Machine-learning estimates, not calculations

diamond cubic Si in Fd-3m, complex of Pd in place of one Si atom and a Cr interstitial; estimated HSE06; charge-neutral pair binding energy 1.64 eV
quartz-type GeO2, As on O's site next to Sn on Ge's site; surrogate HSE06 (remark: shallow levels aren't counted); transition level above valence band (+4/+3) 0.35 eV
baddeleyite-type HfO2, As_Hf-Si_Hf complex; surrogate HSE06 (remark: shallow levels aren't counted); thermodynamic -1/-3 level above the valence band 4.8 eV
zinc-blende InP, Ga_P-Se_P complex; ML-predicted HSE06; binding energy for Ga_P(-2) + Se_P(+1) → Ga_P–Se_P(-1) 0.53 eV
rock-salt MgO, nearest-neighbor pair of interstitial iron and carbon replacing a magnesium atom; surrogate HSE06; energy lowering upon pairing, C_Mg(-2) + Fe_i(0) → C_Mg–Fe_i(-2) 3.41 eV
SnO2 in P42/mnm, -2 state of S interstitial, rutile; ML-predicted r2SCAN; migration barrier 0.46 eV
monoclinic ZrO2 in P21/c, nearest-neighbour pair of one Ga atom in place of a host O atom and one W atom in place of a host Zr atom; ML-estimated HSE06; binding energy (Fermi level at the host's own trapped hole's level) -1.31 eV
hexagonal La2O3, niobium substituting for lanthanum beside potassium substituting for lanthanum; ML-predicted HSE06 (remark: shallow levels aren't counted); energy of the 0/-1 transition above the valence band top 3.92 eV
h-BN in P63/mmc, C_B-Ge_B pair; estimated HSE06; fixed-charge binding energy for C_B(-1) + Ge_B(-1) → C_B–Ge_B(-2) 0.45 eV
β-Ga2O3 in C2/m, 1NN complex of a single Ti atom replacing Ga with an extra Li atom between lattice sites; surrogate HSE06 (remark: shallow levels aren't counted); energy of the +2/+1 transition above the valence band top 3.11 eV
4H-SiC, nearest-neighbour pair of Ti substituting for C and substitutional Au on the Si site; ML-predicted HSE06 (remark: shallow levels aren't counted); ε(-2/-3) above the valence band maximum 3.06 eV
w-AlN, complex of Mn at a site normally held by Al and the Zr-on-Al substitution at nearest-neighbour separation; estimated HSE06; binding energy evaluated at the valence band's top -1.02 eV